Estimates only: a machine-learned model predicted what each named method would give, and no value below is a calculation or measurement. Some random noise has been added.

The predicted binding energy (positive if they attract) (between neutral defects) for the oxygen-arsenic pair ($\mathrm{O_{i}}$–$\mathrm{As_{Se}}$) in cubic ZnSe, using estimated HSE06, is 1.7 eV.
The estimated HSE06 functional places the binding energy (positive if they attract) (between neutral defects) for H on O's site next to Sc on Si's site in α-quartz SiO2 (P3221) at 2.7 eV.
Going by estimated HSE06, the pairing energy (neutral pair from neutral constituents, > 0 is attractive) for a pair made of interstitial Ru and interstitial Ag in B3 aluminum arsenide should be about 0.4 eV.
Modelling the V_C-In_Si complex in 4H-silicon carbide with estimated HSE06, one finds that the binding energy of the complex (neutral pair from neutral constituents, positive = bound) is 4.15 eV.
The binding energy (positive if they attract) (between neutral defects) obtained with estimated HSE06 for the Hf_i–S_O center in cubic Y2O3 is -0.1 eV.
